Properties predicted by machine learning for real and hypothetical materials (not calculations).

TiMnRh₂ (P4/mmm) | ML-r2SCAN | predicted band gap: 0.0 eV
La3VO6 (Cmc21) | ML-HSE06, on the structure from r2SCAN | electronic permittivity: 4.1
amorphous Zr68H32 at 2.218 g/cm³ | ML-r2SCAN (remark: a learned potential made the glass) | static dielectric constant: 17
amorphous Al–Si–Ti–O (21.8 at.% Al, 11.5 at.% Si, 3.7 at.% Ti and 63 at.% O) | an ML model of a learned potential | density: 2.7 g/cm³
BaBe2Ge2O7 (Pmn21) | ML-r2SCAN+rVV10 | bulk modulus: 100 GPa
BaAc2ZnO5 (I4/mcm) | ML-HSE06 | predicted band gap: 4.7 eV
BaTaSi2Ag3 (P-3m1) | ML-r2SCAN | predicted band gap: 0.0 eV
TmY₁₅O₂₄ (C2) | ML-r2SCANh (remark: without LO-TO splitting) | top optical phonon: 599 cm⁻¹